Within an ML model of a dielectric-dependent hybrid + SOC, KNb0.25Sb0.75O3/BiYO3 on KNbO3(001) (remark: this method failed a lab check) is found to have a conduction band offset (second layer relative to the first layer) of 2.31 eV.
a Cs2ThAs2O8(1 1 -1) slab (space group P21/c, #14) was studied in ML-r2SCAN+rVV10, where its specific surface energy equals 0.58 J m⁻².
Within ML-HSE06, InBi3Se6 (space group R3m, #160) is found to have a predicted band gap of 0.86 eV.
Within ML-r²SCAN, Ni2CoZr (space group Cmcm, #63) is found to have a predicted band gap of 0.00 eV.
Within ML-HSE06, a Sb2SeS2(1 0 -2) slab (space group P21/c, #14) (from the bulk band edges) is found to have an ionization potential of 5.67 eV.
Within ML-r²SCAN, Na6MgSi3Sn3Se13 (space group Pbcn, #60) is found to have a formation energy per atom of -0.91 eV atom⁻¹.
Within ML-r2SCAN+U, B7AsO12 (space group P213, #198) (absolute temperature 300 K) is found to have an isotopically pure κph of 0.85 W m⁻¹ K⁻¹.
Within ML-HSE06, MnCs2P2Se6 (space group P21/c, #14) is found to have a predicted band gap of 2.75 eV.
Hf3Si2(100) [P4/mbm] on top of thulium nitride (100) [Fm-3m] was studied in ML-r2SCAN+rVV10 with HSE06 band edges (remark: this method failed a lab check; 4f levels left out), where its n-type SBH equals -0.22 eV.
cadmium sulfide (11-20) [P63mc] on top of HgCdTe2(001) [P-4m2] [zincblende (100)] was studied in ML-r2SCAN+rVV10 with HSE06 band edges, where its valence band offset (film relative to the substrate) equals -1.17 eV.
Within ML-r²SCAN, a Cu11Cd6Ba5(0001) slab (space group P63/mmc, #194) is found to have a specific surface energy of 0.54 J m⁻².
Within ML-r2SCAN+rVV10 with HSE06 band edges, P63/mmc Cr2AlC(0001) on F-43m AlSb(110) (remark: this method failed a lab check) is found to have an n-type SBH of 0.80 eV.
Al3Ru on a-SiO2 was studied in ML-r²SCAN (remark: a learned potential made the glass; this method failed a lab check), where its effective metal work function equals 3.92 eV.
P-6m2 NbN(10-10) on I-42d SiO2(100), fit 2 was studied in ML-r2SCAN+rVV10 with HSE06 band edges (remark: this method failed a lab check), where its n-type SBH equals 3.68 eV.
Within ML-r2SCAN+rVV10 with HSE06 band edges, Pm-3m Mg3NF3(100) on I41/a SrMoO4(001) is found to have a valence band offset (film relative to the substrate) of 2.26 eV.
BaSiP2 (space group I-42d) was studied in ML-HSE06, where its predicted band gap equals 1.40 eV.